Estimated by a model fitted to DFT

## praseodymium dihydride (111) (Fm-3m)/Nb2Se (100) (C2/m) stack
ML-predicted r²SCAN+rVV10 results
work of separation W_sep: 1.56 J m⁻²

## tantalum phosphide (001) (I4_1md)/zinc selenide (110) (F-43m) stack
ML-predicted r²SCAN+rVV10 results
remark: this method failed a lab check: work of separation
work of separation W_sep: 2.32 J m⁻²

## Fm-3m HfO2(111) on R-3m Bi2Te2Se(0001)
ML-predicted r²SCAN+rVV10 results
work of separation W_sep: 0.35 J m⁻²

## Bi4Se3 (0001) (R-3m)/SrTl (111) (Pm-3m) stack
ML-predicted r²SCAN+rVV10 results
work of separation W_sep: 1.05 J m⁻²

## Fd-3m SrPd2(100) on Fd-3m MgAl2O4(100)
ML-predicted r²SCAN+rVV10 results
remark: this method failed a lab check: work of separation
work of separation W_sep: 2.12 J m⁻²

## P6/mmm LaZn5(10-10) on Fm-3m Al(100)
ML-predicted r²SCAN+rVV10 results
work of separation W_sep: 2.47 J m⁻²

## scandium tantalate (010) (P2/c)/barium iodide (101) (Pnma) stack
ML-predicted r²SCAN+rVV10 results
work of separation W_sep: 0.64 J m⁻²

## Pnma NiSi(001) on Pmn21 WTe2(001)
ML-predicted r²SCAN+rVV10 results
work of separation W_sep: 0.72 J m⁻²

## I4/mcm RbN3(001) on Pnma BaCeO3(010)
ML-predicted r²SCAN+rVV10 results
work of separation W_sep: 0.76 J m⁻²

## Ba3SnO (100) (Pm-3m)/titanium diboride (0001) (P6/mmm) stack
ML-predicted r²SCAN+rVV10 results
work of separation W_sep: 2.33 J m⁻²

## SrSn (001) (Cmcm)/cadmium telluride (110) (F-43m) stack
ML-predicted r²SCAN+rVV10 results
remark: this method failed a lab check: work of separation
work of separation W_sep: 0.65 J m⁻²

## niobium phosphide (001) (I4_1md)/Nb4O5 (101) (P4_2/nmc) stack
ML-predicted r²SCAN+rVV10 results
work of separation W_sep: 3.18 J m⁻²

## niobium-tin (100) (Pm-3n)/AlGaAs2 (100) (P-4m2) [zincblende (110)] stack
ML-predicted r²SCAN+rVV10 results
remark: this method failed a lab check: work of separation
work of separation W_sep: 2.23 J m⁻²

## iridium (100) (Fm-3m)/rubidium telluride (111) (Fm-3m) stack
ML-predicted r²SCAN+rVV10 results
remark: this method failed a lab check: work of separation
work of separation W_sep: 1.23 J m⁻²

## SrNbO3 (100) (Pnma)/magnesium silicide (110) (Fm-3m) stack
ML-predicted r²SCAN+rVV10 results
remark: this method failed a lab check: work of separation
work of separation W_sep: 1.43 J m⁻²

## Cu3Al (100) (Pmmn)/RbSmSe2 (10-14) (R-3m) stack
ML-predicted r²SCAN+rVV10 results
remark: this method failed a lab check: work of separation
work of separation W_sep: 0.78 J m⁻²

## P4/nmm Ta2Se(001) on P63/mmc Os(0001)
ML-predicted r²SCAN+rVV10 results
work of separation W_sep: 1.46 J m⁻²

## lead (111)/molybdenum trioxide (100) (molybdite type) stack
ML-predicted r²SCAN+rVV10 results
remark: this method failed a lab check: a work of adhesion's change between two substrates
work of separation W_sep: 0.67 J m⁻²

## yttrium monoselenide (100) (Fm-3m)/tungsten disilicide (001) (I4/mmm) stack
ML-predicted r²SCAN+rVV10 results
work of separation W_sep: 1.92 J m⁻²

## VIr3 (110) (Pm-3m)/strontium pyroborate (001) (P2_1/c) stack
ML-predicted r²SCAN+rVV10 results
remark: this method failed a lab check: work of separation
work of separation W_sep: 1.86 J m⁻²

## NbIr3 (110) (Pm-3m)/Pd4Se (110) (P-42_1c) stack
ML-predicted r²SCAN+rVV10 results
work of separation W_sep: 5.28 J m⁻²

## nickel monoaluminide (110) (Pm-3m)/tantalum hemicarbide (10-10) (P-3m1) stack
ML-predicted r²SCAN+rVV10 results
work of separation W_sep: 4.32 J m⁻²

## Im-3m Mo(100) on P3221 SiO2(10-11)
ML-predicted r²SCAN+rVV10 results
remark: this method failed a lab check: work of separation
work of separation W_sep: 2.77 J m⁻²

## HoHg (100) (Pm-3m)/chromia (01-12) (R-3c) stack
ML-predicted r²SCAN+rVV10 results
remark: this method failed a lab check: work of separation
work of separation W_sep: 3.2 J m⁻²